A fitted model's guesses for materials that may not exist.

With an ML model of the study of adsorption in HSE06 (starting from r2SCAN's structures), we obtain for the (111) surface of VFe4Ga3 [Fmmm] an E_ads(H) from HSE06 of -0.78 eV. With ML-r2SCAN+rVV10, we obtain for the (10-2) surface of BaAs8 [P-1] (from the bulk band edges) an IP of 4.29 eV.